Predictions of a model fitted to DFT for real and hypothetical materials (not simulated directly).

Within ML-r2SCAN, the (010) surface plane of orthorhombic Be13Si4In2Te18 [Pmm2, No. 25] is found to have an E_surf of 0.31 J m⁻².

Within ML-r2SCAN+rVV10, the (11-20) surface plane of trigonal Al7InGaAs9 [P3m1, No. 156] (from the bulk band edges) is found to have an ionization energy of 5.35 eV.

the CuPd (110)–SrVO3 (110) interface was studied in ML-r2SCAN+rVV10 (remark: this method failed a lab check), where its work of separation (WoS) equals 1.20 J m⁻².

amorphous silicon aluminum boron oxynitride (Al/(Si+Al+B) = 0.3, B/(Si+Al+B) = 0.3, N/(N+O) = 0.4) was studied in ML-r2SCAN with HSE06's shift (remark: a learned potential made the glass; this method failed a lab check), where its predicted E_Tauc equals 5.28 eV.

an Al (100) contact to single-layer ZrS3 was studied in ML-r2SCAN+rVV10, where its unrelaxed separation energy per unit area equals 0.70 J m⁻².

the Ta2Ni/GaSb (100) metal-semiconductor junction was studied in ML-r2SCAN with HSE06 band edges (remark: this method failed a lab check), where its n-type SBH equals 0.47 eV.

Pt3Zn on GaAs(001) was studied in ML-r2SCAN with HSE06 band edges (remark: this method failed a lab check), where its n-type SBH equals 0.69 eV.

Within ML-r2SCAN, quasi-harmonic to first order, Zr2WN4 [Fd-3m] is found to have a mean linear thermal expansion coefficient at 300 K from r2SCAN of 4.9 ppm/°C.

Within ML-r2SCAN with HSE06 band edges, Se vacancy in CsCa3TlCd7Se11 [Cc] (remark: further charges may be stable) is found to have a transition level ε(+/0) measured from the VBM of 1.10 eV.

orthorhombic Sc2Ni8ZnAs [Pmmm, No. 47] was studied in ML-PBEsol, where its predicted band-gap energy equals 0.00 eV.

The (10-12) surface plane of trigonal Nb3P2 [P-3m1, No. 164] was studied in ML-RPBE, where its ΔE_H (RPBE) equals -0.87 eV.

Within ML-r2SCAN, tetragonal ScRh4Sn6 [I-42m, No. 121] is found to have a bulk modulus B_0 of 123 GPa.